Machine-learning estimates, not calculations

CaI2 (0001) (P-3m1)/Li3Sb (111) (Fm-3m) interface / surrogate r²SCAN+rVV10 / work of separation: 0.23 J/m²
ScSb (100) (Fm-3m)/Ba2ZnO3 (001) (C2/c) interface / surrogate r²SCAN+rVV10 (remark: this method failed a lab check: work of separation) / work of separation: 1.11 J/m²
Ru (10-11) (P63/mmc)/LaRu2 (100) (Fd-3m) interface / surrogate r²SCAN+rVV10 / work of separation: 4.08 J/m²
Au(001) on TiO2(101) (rutile structure) / surrogate r²SCAN+rVV10 (remark: this method failed a lab check: a work of adhesion's change between two substrates) / work of separation: 0.68 J/m²
PtSn (10-11) (P63/mmc)/In (101) (I4/mmm) interface / surrogate r²SCAN+rVV10 / work of separation: 2.35 J/m²
CoPt (001) (P4/mmm)/MgPd (111) (Pm-3m) interface / surrogate r²SCAN+rVV10 / work of separation: 3.25 J/m²
Mo3Si (111) (Pm-3n)/BAs (111)A (F-43m) interface / surrogate r²SCAN+rVV10 (remark: this method failed a lab check: work of separation) / work of separation: 3.64 J/m²
NbP (103) (I41md)/NbAs (101) (I41md) interface / surrogate r²SCAN+rVV10 / work of separation: 2.37 J/m²
YCu5 (0001) (P6/mmm)/SiO2 (101) (P41212) interface / surrogate r²SCAN+rVV10 (remark: this method failed a lab check: work of separation) / work of separation: 1.5 J/m²
P63/mmc PtSb(10-10) on Pm-3m ZrRu(111) / surrogate r²SCAN+rVV10 / work of separation: 3.3 J/m²
BaSnO3 (100) (Pm-3m)/NiO (100) (Fm-3m) interface / surrogate r²SCAN+rVV10 / work of separation: 2.67 J/m²
VTc (111) (Pm-3m)/InTe (100) (Fm-3m) interface / surrogate r²SCAN+rVV10 / work of separation: 2.54 J/m²
Re (0001) (P63/mmc)/Hf (10-10) (P63/mmc) interface / surrogate r²SCAN+rVV10 / work of separation: 4.74 J/m²
Cmcm ZrSi2(001) on Pnma Ni2Si(100) / surrogate r²SCAN+rVV10 / work of separation: 3.6 J/m²
Sr2Nb5O9 (001) (P4/mmm)/TaN (10-10) (P-62m) interface / surrogate r²SCAN+rVV10 / work of separation: 2.47 J/m²
BiOCl (001) (P4/nmm)/La2Si2O7 (011) (P21/c) interface / surrogate r²SCAN+rVV10 / work of separation: 0.33 J/m²